ML-r2SCAN predicts that the a-SiO₂/a-HfO₂ interface with La–B oxide interlayer (cation ratio 75:25) (remark: a learned potential made the glass; this method failed a lab check; the HfO2 is largely crystalline) has a Vth change of -0.548 V.
ML-r2SCAN gives amorphous SiO2/HfO2 with an oxide layer of V, at 3.6×10¹⁴ cations/cm² (remark: a learned potential made the glass; this method failed a lab check; the HfO2 is largely crystalline) a Vth change of -0.233 V.
ML-r2SCAN gives an amorphous SiO₂/HfO₂ gate stack with TaO_x dipole layer (remark: a learned potential made the glass; this method failed a lab check; the HfO2 is largely crystalline) a Vth change of -0.220 V.
ML-r2SCAN gives the a-SiO₂/a-HfO₂ interface with Po–In oxide interlayer (cation ratio 75:25) (remark: a learned potential made the glass; this method failed a lab check; the HfO2 is largely crystalline) a Vth change of -0.718 V.
ML-r2SCAN predicts that the a-SiO₂/a-HfO₂ interface with Ac–Dy oxide interlayer (cation ratio 75:25) (remark: a learned potential made the glass; this method failed a lab check; the HfO2 is largely crystalline) has a Vth change of -0.550 V.
ML-r2SCAN gives the a-SiO₂/a-HfO₂ interface with Dy–W oxide interlayer (cation ratio 75:25) (remark: a learned potential made the glass; this method failed a lab check; the HfO2 is largely crystalline) a Vth change of -0.265 V.
ML-r2SCAN gives amorphous SiO2/HfO2 with an oxide layer of 75% Lu and 25% Mg (remark: a learned potential made the glass; this method failed a lab check; the HfO2 is largely crystalline) a Vth change of -0.264 V.
ML-r2SCAN gives amorphous SiO2/HfO2 with an oxide layer of 75% Pb and 25% Ba (remark: a learned potential made the glass; this method failed a lab check; the HfO2 is largely crystalline) a Vth change of -1.106 V.
ML-r2SCAN gives the a-SiO₂/a-HfO₂ interface with Dy–Y oxide interlayer (cation ratio 50:50) (remark: a learned potential made the glass; this method failed a lab check; the HfO2 is largely crystalline) a Vth change of -0.390 V.
ML-r2SCAN predicts that the a-SiO₂/a-HfO₂ interface with Be–Gd oxide interlayer (cation ratio 75:25) (remark: a learned potential made the glass; this method failed a lab check; the HfO2 is largely crystalline) has a Vth change of -0.089 V.
ML-r2SCAN gives amorphous SiO₂/HfO₂ with a dipole layer of Zr oxide (10.9×10¹⁴ cations/cm²) (remark: a learned potential made the glass; this method failed a lab check; the HfO2 is largely crystalline) a Vth change of -0.091 V.
ML-r2SCAN predicts that the a-SiO₂/a-HfO₂ interface with Ag–Sm oxide interlayer (cation ratio 75:25) (remark: a learned potential made the glass; this method failed a lab check; the HfO2 is largely crystalline) has a Vth change of -0.882 V.
ML-r2SCAN predicts that amorphous SiO₂/HfO₂ with a dipole layer of Rb oxide (10.9×10¹⁴ cations/cm²) (remark: a learned potential made the glass; this method failed a lab check; the HfO2 is largely crystalline) has a Vth change of -2.192 V.
ML-r2SCAN predicts that the a-SiO₂/a-HfO₂ interface with La–Yb oxide interlayer (cation ratio 75:25) (remark: a learned potential made the glass; this method failed a lab check; the HfO2 is largely crystalline) has a Vth change of -0.557 V.
ML-r2SCAN gives the a-SiO₂/a-HfO₂ interface with P–Sm oxide interlayer (cation ratio 75:25) (remark: a learned potential made the glass; this method failed a lab check; the HfO2 is largely crystalline) a Vth change of -0.457 V.
ML-r2SCAN gives the a-SiO₂/a-HfO₂ interface with Na–Ga oxide interlayer (cation ratio 75:25) (remark: a learned potential made the glass; this method failed a lab check; the HfO2 is largely crystalline) a Vth change of -1.212 V.
ML-r2SCAN gives the a-SiO₂/a-HfO₂ interface with Pm–La oxide interlayer (cation ratio 75:25) (remark: a learned potential made the glass; this method failed a lab check; the HfO2 is largely crystalline) a Vth change of -0.580 V.
ML-r2SCAN gives the a-SiO₂/a-HfO₂ interface with V–Na oxide interlayer (cation ratio 75:25) (remark: a learned potential made the glass; this method failed a lab check; the HfO2 is largely crystalline) a Vth change of -0.726 V.
ML-r2SCAN predicts that amorphous SiO2/HfO2 with an oxide layer of 75% B and 25% Mo (remark: a learned potential made the glass; this method failed a lab check; the HfO2 is largely crystalline) has a Vth change of -0.197 V.
ML-r2SCAN gives amorphous SiO2/HfO2 with an oxide layer of 50% Lu and 50% P (remark: a learned potential made the glass; this method failed a lab check; the HfO2 is largely crystalline) a Vth change of -0.267 V.
ML-r2SCAN predicts that the a-SiO₂/a-HfO₂ interface with La–Gd oxide interlayer (cation ratio 75:25) (remark: a learned potential made the glass; this method failed a lab check; the HfO2 is largely crystalline) has a Vth change of -0.608 V.
ML-r2SCAN predicts that the a-SiO₂/a-HfO₂ interface with La–Eu oxide interlayer (cation ratio 50:50) (remark: a learned potential made the glass; this method failed a lab check; the HfO2 is largely crystalline) has a Vth change of -0.540 V.
ML-r2SCAN predicts that the a-SiO₂/a-HfO₂ interface with Lu–Y oxide interlayer (cation ratio 75:25) (remark: a learned potential made the glass; this method failed a lab check; the HfO2 is largely crystalline) has a Vth change of -0.270 V.
ML-r2SCAN gives the a-SiO₂/a-HfO₂ interface with Ta–Ho oxide interlayer (cation ratio 75:25) (remark: a learned potential made the glass; this method failed a lab check; the HfO2 is largely crystalline) a Vth change of -0.132 V.